According to ML-r2SCAN, a Ba₃UN₄(021) slab [Fmm2] (from the bulk band edges) has an ionization potential of 2.0 eV.

According to ML-r2SCAN with HSE06 band edges, the Zr_Sn defect in SnO₂ (tin dioxide) [Pbcn] (remark: further charges may be stable) has a transition level above valence band (+1/0) of 0.6 eV.

At the ML-r2SCAN+rVV10 with HSE06 band edges level, the tetragonal Cu₂CdSnS₄ (001)/orthorhombic Te₂SO₇ (010) interface shows a valence offset (film less substrate) of 3.9 eV.

According to ML-r2SCAN, O solute in Pt at 800 K has a free energy of segregation to grain boundaries of -0.5 eV.

At the ML-r2SCAN+rVV10 level, amorphous Au56In37Al7 oxide (remark: a learned potential made the glass) shows a density of 7.9 g/cm³.

At the ML-r2SCAN+rVV10 with HSE06 band edges level, the monoclinic Bi₂In₄S₉ (001)/tetragonal ZrO₂ (100) interface shows a valence offset (film less substrate) of 1.8 eV.

According to ML-r2SCAN, amorphous Si56Hf26Al18 oxide (remark: a learned potential made the glass) has a static dielectric constant of 6.9.

According to ML-r2SCAN, Cs2B6H6 [Fm-3m] has a shear modulus of 4.8 GPa.

At the ML-r2SCAN with HSE06 band edges level, Hf2Au on 6H-SiC(000-1) (remark: this method failed a lab check) shows an electron barrier of 0.8 eV.

At the ML-HSE06 level, CsLa₂I₇ [Cmmm] shows an estimated band gap of 3.1 eV.

According to ML-r2SCAN+rVV10, amorphous H62Mg25Bi13 oxide (remark: a learned potential made the glass) has a Young's modulus of 59 GPa.

According to ML-r2SCAN, a Rb₂Y₂ZrSe₆(101̄) slab [C2/m] has a surface energy of 0.3 J/m2.

At the ML-HSE06 level, YGeF₅ [P6̄m2] shows an estimated band gap of 5.6 eV.

At the ML-r2SCAN level, Ti₆SiGa₅ [C2/m] shows a formation energy of -0.6 eV/atom.

According to ML-r2SCAN+rVV10 with HSE06 band edges, the cubic TaRuSb (110)/monoclinic LaNbO₄ (110) interface, lattice match 2 has a valence offset (film less substrate) of 3.5 eV.

According to an ML model of a dielectric-dependent hybrid + SOC, BaTi₀.₇₅Hf₀.₂₅O₃/CaSnO₃ on a (001) Ca₀.₅Pb₀.₅HfO₃ substrate (remark: this method failed a lab check) has an electron barrier from the first layer into the second of 0.4 eV.